Approximate values from a learned model (not simulated directly):

When non-crystalline S-Ga-Al (25 at.% Ga and 19 at.% Al, balance S) is calculated with ML-r2SCAN+D3 (remark: a learned potential made the glass), the ΔE_form is -1.0 eV/atom.

When non-crystalline SiYScON (23 at.% Si, 8.2 at.% Y, 7.8 at.% Sc, 43.3 at.% O and 17.7 at.% N) is calculated with ML-r²SCAN (remark: a learned potential made the glass), the ΔE_form is -2.7 eV/atom.

When non-crystalline Te-Ge-Sb-Se (19 at.% Ge, 8 at.% Sb and 7 at.% Se, balance Te) is calculated with ML-r2SCAN+D3 (remark: a learned potential made the glass), the ΔE_form is 0.0 eV/atom.

We ran ML-r2SCAN+D3 on non-crystalline Te-S-Ge-Ga-Sb (21 at.% S, 18 at.% Ge, 14 at.% Ga and 13 at.% Sb, balance Te) (remark: a learned potential made the glass) and found that its ΔE_form is -0.2 eV/atom.

When non-crystalline Se-Ge-Sb-Si (24 at.% Ge, 22 at.% Sb and 9 at.% Si, balance Se) is calculated with ML-r2SCAN+D3 (remark: a learned potential made the glass), the ΔE_form is -0.1 eV/atom.

When non-crystalline aluminum silicon titanium oxide (Al0.81Si0.15Ti0.04O1.595) is calculated with ML-r²SCAN (remark: a learned potential made the glass), the ΔE_form is -3.1 eV/atom.

When non-crystalline S-As-Ti (19 at.% As and 18 at.% Ti, balance S) is calculated with ML-r2SCAN+D3 (remark: a learned potential made the glass), the ΔE_form is -0.5 eV/atom.

When amorphous As76Sc18Al6 oxide is calculated with ML-r²SCAN (remark: a learned potential made the glass), the ΔE_form is -2.2 eV/atom.

We ran ML-r2SCAN+D3 on amorphous Sb28Se51Te21 (remark: a learned potential made the glass) and found that its ΔE_form is -0.1 eV/atom.

We ran ML-r2SCAN+D3 on non-crystalline Se-Al-Ga (19 at.% Al and 9 at.% Ga, balance Se) (remark: a learned potential made the glass) and found that its ΔE_form is -0.5 eV/atom.

When non-crystalline Ge-Te-Se-Si (28 at.% Te, 26 at.% Se and 11 at.% Si, balance Ge) is calculated with ML-r2SCAN+D3 (remark: a learned potential made the glass), the ΔE_form is -0.1 eV/atom.

We ran ML-r²SCAN on non-crystalline SiLaON (27.7 at.% Si, 9.2 at.% La, 50.4 at.% O and 12.6 at.% N) (remark: a learned potential made the glass) and found that its ΔE_form is -2.7 eV/atom.